# A fitted model's guesses for known or invented materials (not simulated directly)

ML-r²SCAN+U gives a (11-20)-oriented surface of KGe2V3O9 in P63/mmc (from the bulk band edges) a valence band maximum below the vacuum level of 5.35 eV. ML-HSE06 gives a (100)-oriented surface of WOI2 in Cmce (from the bulk band edges) a valence band maximum below the vacuum level of 5.50 eV. ML-r²SCAN+rVV10 gives a (100)-oriented surface of SrCu2Te2 in Pnma (from the bulk band edges) a valence band maximum below the vacuum level of 3.65 eV. ML-r2SCAN gives the (10-10) surface of Bi2Si3O9 in P63/m (from the bulk band edges) a valence band maximum below the vacuum level of 6.87 eV. ML-r2SCAN gives a (100)-oriented surface of HfTiGe2O8 in I-4m2 (from the bulk band edges) a valence band maximum below the vacuum level of 8.05 eV. ML-HSE06 predicts that a (511)-oriented surface of La3ScSe6 in Cmc21 (from the bulk band edges) has a valence band maximum below the vacuum level of 5.89 eV. ML-r²SCAN+U gives the (010) surface of Fe3SiO4F2 in Pnma (from the bulk band edges) a valence band maximum below the vacuum level of 5.13 eV. ML-r²SCAN+rVV10 gives a (010)-oriented surface of Ba2TmInTe5 in Cmc21 (from the bulk band edges) (remark: 4f levels left out) a valence band maximum below the vacuum level of 5.61 eV.